Estimated by a model fitted to DFT

| Compound | Symmetry | System | Method | Result |
|---|---|---|---|---|
| wurtzite ZnO | - | Ga on Zn's site next to interstitial Co | ML-predicted HSE06 | binding energy with the Fermi level at the valence band's top -1.4 eV |
| wurtzite BeO | P63mc | single Be vacancy and Sc occupying one Be site on neighbouring sites | ML-HSE06 | binding energy, neutral complex from neutral partners 7.72 eV |
| 4H-SiC | P63mc | first-neighbour pair formed by Au occupying one C site and Sc on the C sublattice | estimated HSE06 | complex binding energy, Au_C(+1) + Sc_C(+1) → Au_C–Sc_C(+2) 1.21 eV |
| zinc-blende GaAs | - | F_As-Zn_Ga pair | ML-predicted HSE06 | binding energy at E_F = mid-gap 1.11 eV |
| HfZrO4 | Pc | Be_i defect adjacent to a single Be interstitial, an ordered alloy | estimated HSE06 | binding energy (positive if they attract) (Be_i(0) + Be_i(+2) → Be_i–Be_i(+2)) 0.5 eV |
| bixbyite In2O3 | - | Ga occupying one In site paired with interstitial Cr at nearest-neighbour distance | ML-predicted HSE06 | neutral-state association energy 0.38 eV |
| SiGe, ordered as zinc blende (the real alloy is random) | - | S on Ge's site next to S on Si's site | estimated HSE06 | pair binding energy at total charge +2 1.66 eV |
| monoclinic HfO2 | - | empty Hf lattice site and a single Na interstitial on neighbouring sites | estimated HSE06 | binding energy (positive if they attract) (v_Hf(+1) + Na_i(+1) → v_Hf–Na_i(+2)) 1.48 eV |